At the ML-r²SCAN level, ReSi on SiGe(110) shows an interface energy per unit area of 1.4 J/m².
At the ML-r²SCAN+rVV10 level, cubic K2UTcO6 (space group Fm-3m, cubic) shows a ΔE_f of -2.6 eV/atom.
According to ML-r²SCAN with HSE06 band edges, Sn_{i} in orthorhombic BaSn2O3 (space group Imma, orthorhombic) (remark: further charges may be stable) has a transition level ε(0/1+) measured from the VBM of 0.8 eV.
According to ML-HSE06, the (110) surface of K4Si(As2S6)2 (space group C2/c) (from the bulk band edges) has an ionization potential (IP) of 5.8 eV.
According to ML-r²SCAN, tetragonal LaAuIn3 (space group I4mm, tetragonal) has a predicted band gap E_g of 0.0 eV.
According to ML-r²SCAN+rVV10 with HSE06 band edges, zinc indium selenide (100) with a NaErS2(10-14) overlayer (remark: 4f levels left out) has a VBO (NaErS2 − ZnIn2Se4) of 0.8 eV.
At the ML-r²SCAN level, the rhombohedral MgGa2HfO6 (01-15) surface (space group R3, rhombohedral) shows a surface formation energy of 1.5 J/m².
According to ML-r²SCAN+rVV10 with HSE06 band edges, monolayer lead iodide/nickel monoaluminide (110) (remark: this method failed a lab check) has an n-type Schottky barrier of 0.5 eV.
According to ML-r²SCAN+rVV10, orthorhombic ZnMgS2 (space group Pca21, orthorhombic) has a bulk modulus of 69 GPa.
At the ML-r²SCAN level, the orthorhombic Ag2AlSn (1 1 3) surface (space group Amm2, orthorhombic) shows a work function Φ of 4.3 eV.
At the ML-r²SCAN level, the tetragonal La5Rh2Bi (2 1 1) surface (space group I4/mcm, tetragonal) shows an oxygen adsorption energy calculated with the r²SCAN functional of -3.4 eV.
At the ML-r²SCAN level, tetragonal ScCu3Ag3Ge2P2 (space group I-4m2, tetragonal) shows a bulk modulus of 106 GPa.